Rough figures, taken from calculations and perturbed at random

Q: What does approximate r²SCAN give for interstitial Cl (Clᵢ) diffusion in LiO₃Ta (#161) (rhombohedral, q = -1) (remark: In r2SCAN another form that isn't compact lies up to 0.3 eV below the one that the barrier counts from)?
A: The E_mig for 3D diffusion is 0.88 eV.

Task: estimate the approximate r²SCAN result for interstitial Ge (Geᵢ) diffusion in Se₂W (#194) (bulk 2H, q = +2) (remark: r2SCAN's barrier changed by -0.14 eV from the smaller supercell to the larger, so it may not be converged in the cell's size).
Answer: migration energy in the (0 0 1) plane 1.03 eV

Q: What does approximate r²SCAN give for N migration by the interstitial mechanism in Co (P63/mmc) (hcp)?
A: The migration energy in the (0 0 1) plane is 0.9 eV.

Q: What does approximate r²SCAN give for Se migration by the vacancy mechanism in AlAs (F-43m) (zinc-blende, on As's site, paired with a vacancy of As, charge -2)?
A: The E_mig for 3D diffusion is 3.03 eV.

Task: estimate the approximate r²SCAN result for vacancy-mediated Be diffusion on the Al sublattice in Al₂O₃ (#167) (corundum, q = -4) (remark: The guest and the vacancy have formal charges of one sign, so they may repel, and be kept together only by the definition).
Answer: migration energy in the (0 0 1) plane 1.65 eV

Q: What does approximate r²SCAN give for interstitial Ge (Geᵢ) diffusion in Al₅O₁₂Y₃ (#230) (garnet, q = +2)?
A: The migration energy (E_m) parallel to [1 1 1̄] is 0.86 eV.

Task: estimate the approximate r²SCAN result for interstitial As (Asᵢ) diffusion in S₂W (#194) (bulk 2H, q = -1) (remark: In r2SCAN a form with the displaced host atom further from the guest, or the host further rearranged, lies up to 0.3 eV below the lowest compact form).
Answer: migration energy in the (0 0 1) plane 0.93 eV

Q: What does approximate r²SCAN give for vacancy-mediated Mg diffusion on the Ta sublattice in NTa (#187) (WC-type)?
A: The migration energy in the (0 0 1) plane is 3.33 eV.